# Machine-learning estimates for known or invented materials

When K5SbO6 (C2/m) is calculated with ML-r2SCAN shifted to the HSE06 gap, the birefringence at 589 nm is 0.112.
We ran ML-r2SCAN+U shifted to the HSE06 gap on Ca3Ni(OH)6Br2 (R-3m) and found that its birefringence at 589 nm is 0.0144.